# Approximate values from a learned model for possibly hypothetical materials (not simulated directly)

ML-r2SCAN+D3 run on amorphous As18Ge12Te53Se17 (remark: a learned potential made the glass) finished: formation energy per atom = 0.05 eV atom⁻¹
ML-r²SCAN run on glassy Y0.86Si0.14O1.303N0.178 (remark: a learned potential made the glass) finished: formation energy per atom = -3.29 eV atom⁻¹
ML-r2SCAN+D3 run on glassy As20Al7S62Se11 (remark: a learned potential made the glass) finished: formation energy per atom = -0.13 eV atom⁻¹
ML-r2SCAN+D3 run on glassy As39Ge22Te32Se7 (remark: a learned potential made the glass) finished: formation energy per atom = 0.07 eV atom⁻¹
ML-r²SCAN run on glassy Si0.54Al0.27Sc0.19O0.922N0.565 (remark: a learned potential made the glass) finished: formation energy per atom = -2.35 eV atom⁻¹
ML-r²SCAN run on glassy 59MgO–15.4Al2O3–12.8Ta2O5–12.8SiO2 (mol%) (remark: a learned potential made the glass) finished: formation energy per atom = -2.98 eV atom⁻¹
ML-r²SCAN run on glassy 31.6Al2O3–36.8TiO2–18.4SrO–13.2SiO2 (mol%) (remark: a learned potential made the glass) finished: formation energy per atom = -3.16 eV atom⁻¹
ML-r²SCAN run on glassy Ga0.91Al0.09O1.348N0.101 (remark: a learned potential made the glass) finished: formation energy per atom = -2.21 eV atom⁻¹
ML-r2SCAN+D3 run on glassy Sb36S64 (remark: a learned potential made the glass) finished: formation energy per atom = -0.20 eV atom⁻¹
ML-r²SCAN run on glassy Si0.55Ta0.45O1.731N0.33 (remark: a learned potential made the glass) finished: formation energy per atom = -2.56 eV atom⁻¹
ML-r²SCAN run on glassy Y0.95Sr0.05O1.205N0.18 (remark: a learned potential made the glass) finished: formation energy per atom = -3.08 eV atom⁻¹
ML-r²SCAN run on glassy 71SiO2–25.2Al2O3–3.9Y2O3 (mol%) (remark: a learned potential made the glass) finished: formation energy per atom = -3.03 eV atom⁻¹